ML estimates for known or invented materials (not first-principles results):

Al4Cu9B6O24 (Pnnm)
functional: ML-r2SCAN+U
hole mass: 9.2 m_e

BaBe2(AsO3)F3 (P63)
functional: ML-DFT (r2SCAN)
hole mass: 5.2 m_e

LiInNb3Cl9 (P-1)
functional: ML-DFT (r2SCAN)
hole mass: 3.3 m_e

Tl3LiMn2Cl8 (Cmmm)
functional: ML-r2SCAN+U+rVV10
hole mass: 2.26 m_e

Ge13H36C13O6 (P21)
functional: ML-r2SCAN+rVV10
hole mass: 6.4 m_e

NbV5(PO4)6 (P1)
functional: ML-r2SCAN+U
hole mass: 28.5 m_e

LiLa4RhO8 (Cmmm)
functional: ML-DFT (r2SCAN)
hole mass: 5.7 m_e

Tl2Ca3O6 (Amm2)
functional: ML-DFT (r2SCAN)
hole mass: 1.58 m_e

Cu3O2Br2 (P21/c)
functional: ML-DFT (r2SCAN)
hole mass: 2.96 m_e

Cu2MgNb2O8 (C2/m)
functional: ML-r2SCAN+U
hole mass: 6.1 m_e

RbMgZr2AgTe7Se2 (P21/c)
functional: ML-r2SCAN+rVV10
hole mass: 0.66 m_e

Rb2SbB3O8 (P21/c)
functional: ML-r2SCAN, averaged at 300 K, over all directions
mean hole mass: 18.9 mₑ

K4CuIn5Se10 (C2)
functional: ML-r2SCAN+rVV10
hole mass: 2.16 m_e

Rb2U3NbO12 (C2/m)
functional: ML-r2SCAN+U
hole mass: 23.8 m_e

sodium niobate (Pbca)
functional: ML-DFT (r2SCAN)
hole mass: 5.0 m_e

Y8FeCo6RhO24 (P-1)
functional: ML-r2SCAN+U
hole mass: 4.2 m_e